{"compound": "amorphous Ce–Ag–Se (40 at.% Ce, 21 at.% Ag and 39 at.% Se)", "method": "ML-r²SCAN+rVV10", "remark": "a learned potential made the glass", "formation energy [eV per atom]": -1.23}
{"compound": "monoclinic ordered Sr0.5Ca0.5Cu2O3", "space_group": "Pm, #6", "method": "ML-r²SCAN+rVV10", "m_e* [m₀]": 2.01}
{"compound": "trigonal Ba24Sb7(BO3)8P", "space_group": "P-3m1, #164", "method": "ML-r2SCAN meta-GGA", "bulk elastic modulus [GPa]": 50.9}
{"compound": "NaMg2AlS4", "space_group": "I-42m", "system": "Na and Mg on each other's sites, charge: 0", "method": "ML-r2SCAN meta-GGA", "E_f (close antisite pair) [eV]": 0.93}
{"compound": "cubic Sc3Ta3Co8Sn2", "space_group": "Pm-3m, #221", "system": "(211) facet", "method": "ML-r²SCAN+rVV10", "work function [eV]": 3.82}
{"compound": "tetragonal ordered BaHf0.5Ti0.5O3", "space_group": "P4mm, #99", "system": "Al incorporated on the Ti sublattice, Δμ at the growth limit of lowest defect ΔH_f", "method": "ML-r²SCAN with HSE06 band edges", "remark": "further charges may be stable", "defect formation energy at mid-gap [eV]": 0.20}
{"compound": "tetragonal AgLaOS(102) with an orthorhombic Pd7Se4(100) overlayer", "method": "ML-r²SCAN+rVV10", "remark": "this method failed a lab check", "work of separation per unit area [J m-2]": 1.35}
{"compound": "orthorhombic ordered AgGe0.5Si0.5S2", "space_group": "Pmn2_1, #31", "method": "ML-HSE06 hybrid DFT", "ε_∞": 6.75}
{"compound": "Bi2Te3O12", "space_group": "C2/c", "method": "ML-r2SCAN meta-GGA", "estimated electronic band gap [eV]": 2.75}
{"compound": "monoclinic K4HBr2Cl", "space_group": "P2/m, #10", "method": "ML-r²SCAN+rVV10", "m_e* [m₀]": 0.84}
{"compound": "AlSb0.875As0.125/Sn0.03125Ge0.96875 heterojunction on a (001) In0.125Al0.875Sb substrate", "method": "ML-HSE06 + SOC", "remark": "this method failed a lab check", "ΔE_v (AlAs0.125Sb0.875 relative to Ge0.96875Sn0.03125) [eV]": -0.73}
{"compound": "cubic ZnS(110) contacted by cubic Ta(111)", "method": "ML-r²SCAN+rVV10 with HSE06 band edges", "remark": "this method failed a lab check", "φ_Bn [eV]": 1.16}
{"compound": "Na3AsS4", "space_group": "I-43m", "system": "(100) surface, from the bulk band edges", "method": "ML-r2SCAN meta-GGA", "ionization potential (IP) [eV]": 6.18}
{"compound": "amorphous Si:H (23 at.% H, ρ = 2.140 g/cm³)", "method": "ML-r2SCAN meta-GGA", "remark": "a learned potential made the glass", "static dielectric constant ε_0": 13.6}
{"compound": "Th2As3Sb", "space_group": "P3212", "method": "ML-r2SCAN meta-GGA", "estimated electronic band gap [eV]": 0.10}
{"compound": "B4H11ClSi", "space_group": "Pna21", "method": "ML-r²SCAN+rVV10", "m_e* [m₀]": 2.26}
{"compound": "amorphous As41Te59", "method": "ML-r²SCAN+D3", "remark": "a learned potential made the glass", "estimated band gap (tail states excluded) [eV]": 0.98}
{"compound": "single-layer Sb2Te3 supported on PdTe2", "method": "ML-r²SCAN+rVV10 with HSE06 band edges", "remark": "this method failed a lab check", "φ_Bn [eV]": 0.10}
{"compound": "rhombohedral NiTi", "space_group": "R-3m, #166", "system": "(01-18) facet", "method": "an ML model of the study of adsorption in HSE06 (starting from r²SCAN's structures)", "adsorption energy E_ads of CO calculated with the HSE06 hybrid functional [eV]": -2.62}
{"compound": "Ga3Sc/amorphous Al2O3 interface", "method": "ML-r2SCAN meta-GGA", "remark": "a learned potential made the glass", "unrelaxed interfacial separation energy per unit area [J m-2]": 1.38}
{"compound": "cubic CoSi(110) with a trigonal SnS2(0001) overlayer", "method": "ML-r²SCAN+rVV10", "remark": "this method failed a lab check", "work of separation per unit area [J m-2]": 0.97}
{"compound": "orthorhombic GdAlO3(001)/orthorhombic K2PtS2(011) heterostructure", "method": "ML-r²SCAN+rVV10 with HSE06 band edges", "remark": "4f levels left out", "ΔE_v (GdAlO3 relative to K2PtS2) [eV]": -2.44}
{"compound": "Ba2InTiS5", "space_group": "P42mc", "method": "ML-r²SCAN+rVV10", "m_h* [m₀]": 10.8}
{"compound": "amorphous Si-Zr-B-O-N (cation ratio Si:Zr:B = 48:36:16, N/(N+O) = 0.9)", "method": "ML-r²SCAN with HSE06's shift", "remark": "a learned potential made the glass; this method failed a lab check", "estimated optical gap E_opt from Tauc extrapolation [eV]": 3.23}